formula; symmetry; system; functional; remark; result
crystalline V3Pt/a-HfO2, with 2 interfacial O atoms per nm²; -; -; ML-r²SCAN; "a learned potential made the glass; this method failed a lab check"; metal gate effective work function 4.00 eV
Eu3ErGa2Te6; Pca21; -; ML-r²SCAN+rVV10; 4f levels left out; estimated bandgap 0.04 eV
C12H13BrNO6S2; P2_1; -; ML-r²SCAN+rVV10; -; hole effective mass 10.5 m₀
KIn2GaBr4; P2/m; -; ML-r²SCAN+rVV10; -; effective mass of electrons 0.34 m₀
Ba3Si2N2; P2_1/m; (100) slab; ML-r²SCAN; -; work function 2.39 eV
single-layer BiOCl/Zn(0001) interface; -; -; ML-r²SCAN+rVV10 with HSE06 band edges; this method failed a lab check; φBn -0.23 eV
Cs4CCl3; R-3m; -; ML-r²SCAN; -; formation energy per atom -1.61 eV/atom
Y2CS; P6_3/mmc; -; ML-r²SCAN; -; bulk modulus 111 GPa
Nd7S6Cl9; P2/c; -; ML-r²SCAN+rVV10; -; formation energy per atom -2.58 eV/atom
Al2Sr3Tl2Sb2S10; P4/nmm; -; ML-r²SCAN+rVV10; -; estimated bandgap 1.48 eV
AuAgRa4O6; Cmcm; Au vacancy (VAu); ML-r²SCAN with HSE06 band edges; further charges may be stable; trap level Et − Ev (0/−) 1.00 eV
norsethite barium magnesium carbonate; R-3c; Ba vacancy (VBa); ML-r²SCAN with HSE06 band edges; further charges may be stable; trap level Et − Ev (+/0) 0.56 eV
Fe48Ta36B16 glass; -; -; ML-r²SCAN; a learned potential made the glass; density (d) 12.06 g/cc
Ir2MgO6; P4_2/mnm; -; ML-r²SCAN; -; bulk modulus 228 GPa
ZrN(100) (Fm-3m)/KTbS2(10-14) (R-3m) interface; -; -; ML-r²SCAN+rVV10 with HSE06 band edges; "this method failed a lab check; 4f levels left out"; φBn 0.24 eV
NbRb3PoSe3; R3m; -; ML-r²SCAN+rVV10; -; hole effective mass 2.21 m₀
amorphous GaO0.83N0.45; -; -; an ML model of a learned potential; -; mass per unit volume 4.43 g/cc
In0.25Al0.75As0.625Sb0.375/Ga0.3125Al0.6875As (substrate: AlAs0.9375P0.0625(001)); -; -; ML-HSE06 + SOC; this method failed a lab check; band offset VBM(first layer) − VBM(second layer) 0.74 eV
InCa4NaS6; Fdd2; 300 K; ML-r²SCAN+rVV10; -; lattice thermal conductivity without isotope scattering 2.73 W/m·K
bilayer CrCI; -; -; ML-r²SCAN+rVV10; this method failed a lab check; work of adhesion 0.301 J/m²
Cd0.6875Zn0.3125Se/In0.8125Ga0.1875As0.75Sb0.25 (substrate: GaSb(001)); -; -; ML-HSE06 + SOC; this method failed a lab check; band offset CBM(second layer) − CBM(first layer) -0.34 eV
Fe4Bi3YbO12; Pm; (010) slab; ML-r²SCAN+U; -; surface energy σ 1.02 J/m²
RuGaIn2O6; Cm; -; ML-r²SCAN; -; modulus of rigidity (G) 66 GPa
Sc3H3CBr4F4; P-1; F migration by the interstitial mechanism, charge: -1, path: the easiest; ML-r²SCAN on a learned potential's paths; -; barrier height for migration 0.48 eV